Neural-network predictions for materials that may not exist (not simulated directly).

crystal & space group & case & method & remark & result \\
\hline
BaCuO$_4$ & P$\bar{1}$, no. 2 & (011) slab, from the bulk band edges & ML-DFT-HSE06 & - & ionization potential 5.8 eV \\
TiMn$_7$Ca$_7$SrO$_{24}$ & R3m, no. 160 & Ti diffusion via vacancies, ion charge: 2, path: the easiest & ML-r²SCAN+U on a learned potential's paths & - & migration barrier 3.8 eV \\
RuNi$_4$In$_6$MnZr$_6$ & P$\bar{6}$2m, no. 189 & - & ML-DFT-r2SCAN & - & bulk modulus 126 GPa \\
F-43m ThNiSn(110) on I4/mmm BaO2(001) & - & - & ML-r²SCAN+rVV10 with HSE06 band edges & - & valence offset (film less substrate) 2.1 eV \\
NbH$_2$ on top of Si (111), with interfacial F & - & - & ML-DFT-r2SCAN & - & interface energy -0.3 J/m² \\
GaCo$_7$S$_{20}$ & Cm, no. 8 & (100) slab & ML-r²SCAN+rVV10 & - & surface energy 0.5 J/m² \\
Ru$_4$InMgC$_6$ & P4mm, no. 99 & - & ML-DFT-r2SCAN & - & formation energy 0.2 eV per atom \\
Al$_{0.8125}$Ga$_{0.1875}$As$_{0.6875}$P$_{0.3125}$/GaAs interface on a (001) In$_{0.375}$Al$_{0.625}$P substrate & - & - & ML-HSE06+SOC & this method failed a lab check & hole barrier from the first layer into the second -0.6 eV \\
Ir$_2$Ca$_3$O$_7$ & P2/c, no. 13 & neutral O vacancy (V$_{O}$), O-rich & ML-DFT-r2SCAN & - & formation energy 3.2 eV \\
LuAgSe2 & P42/mmc & interstitial Se & ML-r²SCAN with HSE06 band edges & further charges may be stable & transition level above valence band (+1/0) 0.1 eV \\
SrRb$_2$Te$_5$O$_{12}$ & Pbcn, no. 60 & (001) slab & ML-DFT-r2SCAN & - & ionization potential 5.3 eV \\
amorphous SiO$_2$/HfO$_2$ with a dipole layer of V oxide (3.6×10¹⁴ cations/cm²) & - & - & ML-DFT-r2SCAN & a learned potential made the glass; this method failed a lab check; the HfO2 is largely crystalline & threshold shift -0.23 V \\
TiTaW2 & Fm-3m & - & ML-DFT-r2SCAN & - & plasma frequency 7.7 eV \\
TiC on top of AlP (110) & - & - & ML-r²SCAN with HSE06 band edges & this method failed a lab check & electron barrier 0.5 eV \\
WHgO$_3$F$_2$ & Pmna, no. 53 & - & ML-DFT-r2SCAN & - & hole mass 2.8 m_e \\
β-AlGaO3/β-Al0.75In0.5Ga0.75O3 on β-Al1.5Ga0.5O3(−201) & - & - & an ML model of a dielectric-dependent hybrid+SOC & this method failed a lab check & electron barrier from the first layer into the second -0.9 eV \\
In (110) grown on Bi$_2$TeO$_6$ (010) & - & - & ML-r²SCAN+rVV10 & this method failed a lab check & work of separation 1.5 J/m² \\
YPtSb (100) on top of Sb$_2$S$_3$ (100) & - & - & ML-r²SCAN+rVV10 with HSE06 band edges & - & valence offset (film less substrate) 1.5 eV \\
Y2CaSi & P21/m & - & ML-DFT-r2SCAN & - & estimated band gap 0.0 eV \\
a-Se$_{50}$As$_{30}$Sb$_{14}$In$_6$ & - & - & ML-DFT-r2SCAN & a learned potential made the glass & static dielectric constant 18 \\
BiCoTi & F$\bar{4}$3m, no. 216 & - & ML-DFT-r2SCAN & - & static dielectric constant 33 \\
Y3Ni4Sn4 & P-62m & - & ML-DFT-r2SCAN & - & formation energy -0.6 eV per atom \\
MnCeGe$_2$ & Cmcm, no. 63 & - & ML-DFT-r2SCAN & - & shear modulus 47 GPa \\
Ir$_2$ScZr & Fm$\bar{3}$m, no. 225 & - & ML-DFT-r2SCAN & - & bulk modulus 190 GPa \\
Cs₂Pd₃UTe₆ & Fmmm, no. 69 & - & ML-r²SCAN+rVV10 & - & mean electron effective mass 1.0 electron masses \\
Ga$_2$PtCoO$_6$ & P4/ncc, no. 130 & - & ML-r²SCAN+U & without LO-TO splitting & highest zone-center phonon frequency 737 cm⁻¹ \\
Zn (10$\bar{1}$0) contact to 1L α-In$_2$Se$_3$ (tetrahedral In down) & - & - & ML-r²SCAN+rVV10 with HSE06 band edges & this method failed a lab check & electron barrier 0.2 eV \\
TaGaMnO$_6$ & P4$_2$nm, no. 102 & - & ML-r²SCAN+U & without LO-TO splitting & highest zone-center phonon frequency 844 cm⁻¹ \\
YMnO$_5$B & P2$_1$2$_1$2$_1$, no. 19 & - & ML-DFT-HSE06 & - & estimated band gap 3.2 eV \\
C$_7$H$_9$N$_2$O$_4$P & P$\bar{1}$, no. 2 & interstitial N (N$_{i}$) & ML-DD-RSH-CAM & further charges may be stable & transition level above valence band (0/-1) 3.8 eV \\
Ni & - & dilute limit of As doping & ML-DFT-r2SCAN & - & heat of solution from its element -0.3 eV \\
TiV4Mo3 & Pmmm & (111) surface & ML-RPBE & - & adsorption energy of S by RPBE -3.2 eV \\